Estimates, from a fitted model

Columns: ML-estimated static relative permittivity; ML-estimated thermal conductivity [W/(m K)]
PtSe4Y2: 17 1.5
NdAlMoO6: 18 3.0
Fe2O8Te3: 12 1.9
Gd3N9Si3Sm2: 20 3.2
AsBa2LaO6: 20 2.1
MgO4Se: 7.0 5.2
CuGe2O7Sr2: 9 3.0
Pb0.84Sn0.16Te: 440 1.6
Ca2MgSn2O7: 15 3.0
ZrZnO3: 22 4.6
AlLiO8Rh4: 11 7.3
InTiNbO6: 35 3.7
Ca0.5Ba0.5NbO2N: 76 2.3
Co3SBr10: 5.5 1.1
CaCu3O4: 12 5.4
C2/c Sr0.92Ca0.08Al2Si2O8: 6.9 2.6
AgEr2H3O5: 13 1.8
P2/c HfMgNb2O8: 21 2.6
BaGaO4Pr: 19 2.1
O0.85S0.15: 3.4 2.1
Ba0.971Zn0.029O: 49 1.6
P31m Na3O14P5: 5.5 2.3
B2BaO9Ta2: 27 2.5
Cl5PtTl3: 13 0.46
Fe(InO2)2: 12 7.4
I4_1/amd Bi0.7Y0.3VO4: 30 2.2
Sr0.98Al0.02O: 15 6.5
Pm-3m F3RbSr: 7.3 2.3
Ca3Zr3Ge9SO30: 11 2.7